Approximate values: calculated results with some random noise added.

For B on Si's site next to Zn on Si's site in diamond cubic Si (Fd-3m), the approximate HSE06 hybrid DFT E_bind (neutral defects, positive means attraction) is about 0.28 eV.
Next is F_O–F_O in rutile titanium dioxide (#136) (remark: sensitive to the host's soft mode), where approximate HSE06 hybrid DFT puts the E_bind (neutral defects, positive means attraction) at about -0.2 eV.
Next is N_As–C_As in gallium arsenide, where approximate HSE06 hybrid DFT puts the E_bind (neutral defects, positive means attraction) at 0.14 eV.
Checked the approximate HSE06 hybrid DFT E_bind (neutral defects, positive means attraction) for Sn_Ga–Ca_Ga in gallium nitride and got about 3.7 eV.
System: S_Si–C_Si in silicon; functional: approximate HSE06 hybrid DFT; E_bind (neutral defects, positive means attraction): 1.6 eV.
The short answer is that the approximate HSE06 hybrid DFT E_bind (neutral defects, positive means attraction) for Hf_Ga–Al_Ga in β-gallium(III) oxide (#12) is 0.1 eV.
When S on As's site next to interstitial H in zinc-blende GaAs (F-43m) is treated with approximate HSE06 hybrid DFT, the E_bind (neutral defects, positive means attraction) is about 1.75 eV.
Checked the approximate HSE06 hybrid DFT E_bind (neutral defects, positive means attraction) for Zr_La–F_O in hexagonal lanthana (remark: a level of F_O(0) may be missing; a level of Zr_La(0) may be missing) and got about 0.59 eV.
For the E_bind (neutral defects, positive means attraction) for interstitial F next to interstitial H in monoclinic HfO2 (P21/c) (remark: F_i–H_i can rearrange into a lower defect; the host may rearrange around F_i(0); F_i can rearrange into a lower defect), the approximate HSE06 hybrid DFT value is 4.77 eV.
Applied to Sb_Si–C_Si in silicon, approximate HSE06 hybrid DFT gives the E_bind (neutral defects, positive means attraction) as -0.34 eV.
For a system consisting of interstitial H next to interstitial H in θ-Al2O3 (C2/m), the approximate HSE06 hybrid DFT E_bind (neutral defects, positive means attraction) is about 3.52 eV.
